amorphous Al0.56P0.3Zn0.14Ox | ML-r2SCAN+rVV10 (remark: a learned potential made the glass) | density (d): 3.07 g/cm³
FrTeO2F3 in Imma, (101) surface | ML-r²SCAN | valence band maximum below the vacuum level: 6.85 eV
monoclinic ordered Sr0.5Ca2.5As2 in C2/m | ML-r2SCAN+rVV10 | K_0: 38.9 GPa
Sr3Cu2O5 in Immm | ML-r2SCAN+U | estimated E_g: 1.35 eV
rhombohedral ZnPdO3 in R-3 | ML-r²SCAN | electron band mass: 1.76 m_e
Ge(111) covered by IrGa | ML-r²SCAN | energy per unit interface area: 0.51 J/m²
solid solution of zirconium in aluminum at a temperature of 550 K | ML-r²SCAN | free energy of solute segregation to grain boundaries: -0.44 eV
hexagonal InGa2N3 in P61 | ML-r²SCAN | estimated E_g: 1.28 eV